Machine-learning estimates, not calculations

Rh (111) coating on N-terminated ε-Fe2N-type Ta₂N (−12−11) | ML-r2SCAN+rVV10 (remark: this method has passed no lab check, and failed one on pairs that react) | ideal work of separation 4.5 J m-2
C2/c Nb2O5(100) on P-3m1 SrMg2N2(0001) | ML-r2SCAN+rVV10 | ideal work of separation 1 J m-2
hexagonal AlB₂ (10-12)/NaCl-type ThSe (100) junction | ML-r2SCAN+rVV10 | ideal work of separation 2.4 J m-2
Li (110) coating on β-YF3-type YF₃ (010) | ML-r2SCAN+rVV10 (remark: this method failed a lab check: a work of adhesion's change between two substrates) | ideal work of separation 0.7 J m-2
cubic RuAl (100)/tetragonal Ta₂B (101) junction | ML-r2SCAN+rVV10 | ideal work of separation 6.7 J m-2
TiAl(101) on Mo2N(001) (anti-anatase structure) | ML-r2SCAN+rVV10 (remark: this method has passed no lab check, and failed one on pairs that react) | ideal work of separation 3.6 J m-2
Sr (001) coating on orthorhombic perovskite-type YAlO₃ (001) | ML-r2SCAN+rVV10 (remark: this method failed a lab check: a work of adhesion's change between two substrates) | ideal work of separation 0.9 J m-2
tetragonal Hf₃Te₂ (001)/rhombohedral Sb₂Te₂Se (0001) junction | ML-r2SCAN+rVV10 (remark: this method failed a lab check: work of separation) | ideal work of separation 0.3 J m-2